{"compound": "Sn2SI2", "space_group": "R-3m", "system": "(21-34) surface", "method": "ML-r2SCAN", "ionization energy [eV]": 5.18}
{"compound": "Zn2SeS", "space_group": "P-4m2", "system": "(110) surface", "method": "ML-r2SCAN+rVV10", "ionization energy [eV]": 6.14}
{"compound": "ordered Ga0.2In0.8As", "space_group": "R3m, no. 160", "system": "(11-20) surface plane", "method": "ML-r2SCAN", "ionization energy [eV]": 5.11}
{"compound": "Na3Mg2OsO6", "space_group": "C2/m", "system": "(11-4) surface", "method": "ML-r2SCAN", "ionization energy [eV]": 3.52}
{"compound": "orthorhombic antiperovskite Ba3GeO", "system": "(100) surface plane", "method": "ML-r2SCAN", "ionization energy [eV]": 1.60}
{"compound": "F6HfMn", "space_group": "Fm-3m, no. 225", "system": "(100) surface plane", "method": "ML-r2SCAN", "ionization energy [eV]": 7.11}
{"compound": "Ge20Si3", "space_group": "Pm-3n, no. 223", "system": "(310) surface plane", "method": "ML-r2SCAN", "ionization energy [eV]": 4.97}
{"compound": "F4Rb2Sr", "space_group": "I4/mmm, no. 139", "system": "(001) surface plane", "method": "ML-r2SCAN+U+rVV10", "ionization energy [eV]": 6.72}
{"compound": "ordered In0.25Ga0.75Si2AgAs4", "space_group": "P21/c, no. 14", "system": "(100) surface plane", "method": "ML-r2SCAN", "ionization energy [eV]": 5.03}
{"compound": "MgLuSbS", "space_group": "Pmn21", "system": "(010) surface", "method": "ML-r2SCAN+rVV10", "ionization energy [eV]": 4.35}
{"compound": "AsLi2O7Si2", "space_group": "P-1, no. 2", "system": "(1-10) surface plane", "method": "ML-r2SCAN", "ionization energy [eV]": 6.57}
{"compound": "TlBiSe2 (thallium bismuth selenide)", "space_group": "R-3m, no. 166", "system": "(10-14) surface plane", "method": "ML-r2SCAN", "ionization energy [eV]": 4.69}
{"compound": "AsKO4Sr", "space_group": "Pna21, no. 33", "system": "(100) surface plane", "method": "ML-r2SCAN", "ionization energy [eV]": 5.11}
{"compound": "Ag2GeHgSe2Te2", "space_group": "C2, no. 5", "system": "(100) surface plane", "method": "ML-r2SCAN", "ionization energy [eV]": 5.04}
{"compound": "KV3Se3", "space_group": "P-1", "system": "(010) surface", "method": "ML-r2SCAN+rVV10", "ionization energy [eV]": 3.45}
{"compound": "Cu2O3 (copper(III) oxide)", "space_group": "P21/c, no. 14", "system": "(011) surface plane", "method": "ML-r2SCAN", "ionization energy [eV]": 6.73}